Neural-network predictions for possibly hypothetical materials:

Q: What does ML-r²SCAN+SOC give for NbCsO<sub>3</sub> [R-3, rhombohedral]?
A: The E<sub>g</sub> (r2SCAN+SOC) is 4.33 eV.

Task: estimate the ML-r²SCAN+SOC result for RbIn(HPO4)2 [C2/c].
Answer: E<sub>g</sub> (r2SCAN+SOC) 4.99 eV

Q: What does ML-r²SCAN+SOC give for C<sub>7</sub>H<sub>10</sub>CuO<sub>10</sub> [P-1, triclinic]?
A: The E<sub>g</sub> (r2SCAN+SOC) is 1.74 eV.

Task: estimate the ML-r²SCAN+SOC result for Ba<sub>2</sub>Sb<sub>2</sub>Te<sub>2</sub>S<sub>3</sub> [C2/m, monoclinic].
Answer: E<sub>g</sub> (r2SCAN+SOC) 0.83 eV